# Properties predicted by machine learning for real and hypothetical materials

ML-r²SCAN+U gives LaBiOS2 (space group C2/m) a formation energy from the elements of -1.96 eV atom⁻¹.
ML-DFT-PBEsol gives Mg3Nb9V7Si12 (space group Cm) a formation energy from the elements of -0.57 eV atom⁻¹.